Estimates from a network trained on simulations for real and hypothetical materials:

| Formula | Method | Remark | Formation energy [eV/atom] |
|---|---|---|---|
| amorphous Si25Ga4Sb71 | ML-r2SCAN+rVV10 | a learned potential made the glass | 0.16 |